Machine-learning estimates, not calculations

Formula & Symmetry & Case & Functional & Remark & Result \\
\hline
SiO2 & P3221 & mobile interstitial Sb with charge +1, α-quartz & ML-predicted r2SCAN & - & kinetic barrier to long-range diffusion 0.49 eV \\
β-Si3N4 & P63/m & germanium on the silicon site next to a nitrogen interstitial & ML-HSE06 & - & complex binding energy, Ge_Si(0) + N_i(-3) → Ge_Si–N_i(-3) 0.2 eV \\
diamond cubic Si & Fd-3m & complex of the Cl_i defect and the Ge_Si substitutional defect at nearest-neighbour separation & ML-estimated HSE06 & - & E_B (neutral) -0.05 eV \\
4H-SiC & P63mc & Mg occupying one Si site next to N at an interstitial site & estimated HSE06 & - & equilibrium binding energy at the conduction band's bottom -0.56 eV \\
wurtzite ZnO & - & Li at an interstitial site as a nearest neighbour of the Ge-on-Zn substitution & ML-HSE06 & - & binding energy for all-neutral constituents 0.09 eV \\
HfO2 & Pca21 & Y_Hf substitutional defect next to S at a site normally held by O & ML-predicted HSE06 & - & equilibrium binding energy at the host's own trapped hole's level 0.49 eV \\
hexagonal La2O3 & - & C on the La sublattice as a nearest neighbour of one Be atom in place of a host La atom & ML-estimated HSE06 & shallow levels aren't counted & ε(+3/+2) above the valence band maximum 0.5 eV \\
monoclinic ZrO2 & P21/c & F_O-N_i complex & ML-predicted HSE06 & shallow levels aren't counted & +2/0 ionization level above the VBM 2.27 eV \\
Si2N2O & Cmc21 & first-neighbour pair formed by a single Ta atom replacing Si and Sc on the Si sublattice & estimated HSE06 & shallow levels aren't counted & transition level above valence band (0/-1) 4.97 eV \\
h-BN & P63/mmc & Ni_i interstitial beside C in place of one N atom & estimated HSE06 & - & defect-pair binding energy for C_N(-1) + Ni_i(+1) → C_N–Ni_i(0) 2.33 eV \\
Sc2O3 & Ia-3 & As on interstitial sites [+5], bixbyite & ML-estimated r2SCAN & - & migration barrier 2.14 eV \\
bixbyite In2O3 & - & +3 state of Cl(i) & ML-HSE06 & - & migration barrier 1.79 eV \\
α-Al2O3 & - & nearest-neighbour configuration of the Cu_i defect and the Fe_Al substitutional defect & ML-predicted HSE06 & - & binding energy (positive if they attract) (Fe_Al(-1) + Cu_i(+1) → Fe_Al–Cu_i(0)) 1.12 eV \\
rutile TiO2 & - & oxygen vacancy beside a Be_Ti substitution & ML-HSE06 & - & neutral complex dissociation energy 5.54 eV \\
zinc-blende ZnS & - & Hf_Zn-Li_Zn pair & ML-HSE06 & - & binding energy (positive if they attract) (Hf_Zn(+2) + Li_Zn(-1) → Hf_Zn–Li_Zn(+1)) 0.92 eV \\
zinc-blende SiGe & - & Au on Ge's site next to P on Ge's site, an ordered alloy & surrogate HSE06 & shallow levels aren't counted & position of the 0/-1 level above the VBM 0.73 eV \\